Estimates for ideal, clean interfaces

formula  method  remark  interfacial work of separation [J m⁻²]
Im-3m W(110) on R-3m CdCN2(01-12)  ML-predicted r2SCAN+rVV10  this method failed a lab check: work of separation  1.75
Ir(001) on MnP-structured PtSi(210)  ML-predicted r2SCAN+rVV10  this method has passed no lab check, and failed one on pairs that react  3.85
VTc(100) [Pm-3m] on top of Sc2O3(100) [Ia-3]  ML-predicted r2SCAN+rVV10  this method failed a lab check: work of separation  1.73
Ti5Te4(100) [I4/m] on top of NaBr(110) [Fm-3m]  ML-predicted r2SCAN+rVV10  this method failed a lab check: work of separation  0.21
InPO4(011) [Cmcm] on top of Rh2O3(100) [Pbcn]  ML-predicted r2SCAN+rVV10  -  1.45
SrPd5(0001) [P6/mmm] on top of Nb2GaC(0001) [P63/mmc]  ML-predicted r2SCAN+rVV10  -  5.28
Hf(10-10) [P63/mmc] on top of YSb(100) [Fm-3m]  ML-predicted r2SCAN+rVV10  -  2.05
Pm-3n W(100) on I41/a CaMoO4(001)  ML-predicted r2SCAN+rVV10  this method failed a lab check: work of separation  2.26
Cmcm AgCuS(010) on P4/nmm LaSF(001)  ML-predicted r2SCAN+rVV10  -  0.67
W(110) [Im-3m] on top of SrZnF4(101) [I41/a]  ML-predicted r2SCAN+rVV10  this method failed a lab check: work of separation  1.38
CuMnAs(100) [P4/nmm] on top of YCo5(0001) [P6/mmm]  ML-predicted r2SCAN+rVV10  -  3.36
Rb2Te(111) [Fm-3m] on top of LiO(0001) [P63/mmc]  ML-predicted r2SCAN+rVV10  -  0.98
P63/mmc MnBi(10-10) on R-3c Al2O3(0001)  ML-predicted r2SCAN+rVV10  this method failed a lab check: work of separation  0.49
P63mc ZnO(11-20) on Pm-3m TlBr(110)  ML-predicted r2SCAN+rVV10  -  0.55
Pnma Cr3C2(101) on I41/a SrWO4(101)  ML-predicted r2SCAN+rVV10  this method failed a lab check: work of separation  0.95
Au(111) [Fm-3m] on top of HfSi2(010) [Cmcm]  ML-predicted r2SCAN+rVV10  -  3.13